Fe3Si contact on Si(001), with Se segregated at the interface by ML-r²SCAN with HSE06 band edges (remark: this method failed a lab check) -> electron injection barrier 0.42 eV
Gd contact on SiGe(001) by ML-r²SCAN with HSE06 band edges (remark: this method failed a lab check; 4f levels left out) -> electron injection barrier 0.26 eV
NbNi3 on SiGe(001) by ML-r²SCAN with HSE06 band edges (remark: this method failed a lab check) -> electron injection barrier 0.65 eV
Ti3Cu4 contact on AlN(000-1) by ML-r²SCAN with HSE06 band edges (remark: this method failed a lab check) -> electron injection barrier 1.67 eV
WNi4 contact on 6H-SiC(0001) by ML-r²SCAN with HSE06 band edges (remark: this method failed a lab check) -> electron injection barrier 1.29 eV
HfRh3 contact on AlGaN2(000-1) by ML-r²SCAN with HSE06 band edges (remark: this method failed a lab check) -> electron injection barrier 2.02 eV
YRh5 contact on InAs(001) by ML-r²SCAN with HSE06 band edges (remark: this method failed a lab check) -> electron injection barrier -0.45 eV
GdSi2 contact on AlGaN2(0001) by ML-r²SCAN with HSE06 band edges (remark: this method failed a lab check; 4f levels left out) -> electron injection barrier 1.11 eV
Zr2Ni contact on Ge(110) by ML-r²SCAN with HSE06 band edges (remark: this method failed a lab check) -> electron injection barrier 0.55 eV
ScPt contact on diamond(110) by ML-r²SCAN with HSE06 band edges (remark: this method failed a lab check) -> electron injection barrier 4.36 eV
Nb3Ga2 contact on AlGaSb2(110) by ML-r²SCAN with HSE06 band edges (remark: this method failed a lab check) -> electron injection barrier 0.40 eV
Y2C contact on AlGaN2(0001) by ML-r²SCAN with HSE06 band edges (remark: this method failed a lab check) -> electron injection barrier 1.04 eV
MoPt2Si3 contact on c-BN(001) by ML-r²SCAN with HSE06 band edges (remark: this method failed a lab check) -> electron injection barrier 3.09 eV
Nb3Ir on β-Ga2O3(001) by ML-r²SCAN with HSE06 band edges (remark: this method failed a lab check) -> electron injection barrier 0.04 eV
Nb5Sb4 contact on diamond(110) by ML-r²SCAN with HSE06 band edges (remark: this method failed a lab check) -> electron injection barrier 4.28 eV
VAu2 contact on AlN(0001) by ML-r²SCAN with HSE06 band edges (remark: this method failed a lab check) -> electron injection barrier 2.60 eV
PdSi contact on diamond(111) by ML-r²SCAN with HSE06 band edges (remark: this method failed a lab check) -> electron injection barrier 4.41 eV
V3Si on SiGe(001) by ML-r²SCAN with HSE06 band edges (remark: this method failed a lab check) -> electron injection barrier 0.63 eV
ScRh3 on Ge(110) by ML-r²SCAN with HSE06 band edges (remark: this method failed a lab check) -> electron injection barrier 0.56 eV
Nb3Pt contact on AlGaN2(0001) by ML-r²SCAN with HSE06 band edges (remark: this method failed a lab check) -> electron injection barrier 1.11 eV
Zr5Ge3 contact on GaN(0001) by ML-r²SCAN with HSE06 band edges (remark: this method failed a lab check) -> electron injection barrier 0.54 eV
GdSi contact on 4H-SiC(000-1) by ML-r²SCAN with HSE06 band edges (remark: this method failed a lab check; 4f levels left out) -> electron injection barrier 2.33 eV
Cr contact on Si(001) by ML-r²SCAN with HSE06 band edges (remark: this method failed a lab check) -> electron injection barrier 0.54 eV
ScGa2 contact on GaAs(001) by ML-r²SCAN with HSE06 band edges (remark: this method failed a lab check) -> electron injection barrier 0.40 eV